These calculated values have been blurred a little, so none is exact

{"compound": "HfO2", "space_group": "Pca21", "system": "carbon at an oxygen site next to nitrogen in place of one oxygen atom", "method": "approximate HSE06", "transition level above valence band (+1/0) [eV]": 3.81}